Surrogate-model predictions

We ran ML-estimated r²SCAN+rVV10 on a cubic TaC(100)/trigonal Ce<sub>2</sub>N<sub>2</sub>Se(01-11) stack (remark: this method failed a lab check: work of separation) and found that its interface separation energy is 1.43 J/m².
When a cubic BAs(111)B/rhombohedral RbHoO<sub>2</sub>(0001) stack is calculated with ML-estimated r²SCAN+rVV10, the interface separation energy is 0.53 J/m².
When a cubic Cs<sub>2</sub>TeCl<sub>6</sub>(110)/cubic antiperovskite K<sub>3</sub>AuO(110) stack is calculated with ML-estimated r²SCAN+rVV10, the interface separation energy is 0.3 J/m².
We ran ML-estimated r²SCAN+rVV10 on a cementite-type Cr<sub>3</sub>C(011)/cubic antiperovskite K<sub>3</sub>OI(100) stack (remark: this method failed a lab check: work of separation) and found that its interface separation energy is 2.01 J/m².
When a cubic La(111)/orthorhombic BaPd(010) stack is calculated with ML-estimated r²SCAN+rVV10, the interface separation energy is 1.13 J/m².
We ran ML-estimated r²SCAN+rVV10 on a tetragonal GeO<sub>2</sub>(100)/matlockite-type BaHCl(001) stack and found that its interface separation energy is 0.58 J/m².
We ran ML-estimated r²SCAN+rVV10 on a tetragonal Nb<sub>3</sub>Si<sub>2</sub>(110)/trigonal Co<sub>2</sub>AlSi<sub>2</sub>(0001) stack and found that its interface separation energy is 4.09 J/m².
We ran ML-estimated r²SCAN+rVV10 on P-3m1 Co2AlSi2(01-11) on Fm-3m SnF3(100) (remark: this method failed a lab check: work of separation) and found that its interface separation energy is 0.59 J/m².